ML-r²SCAN predicts that GeNiAl(101) surface (Pnma, #62) has an adsorption energy of H by r2SCAN of -0.43 eV.
ML-r²SCAN gives a neutral Se vacancy in La7Tl7SnSe14S3 (Cmc21) (Se-rich) a formation energy of 1.61 eV.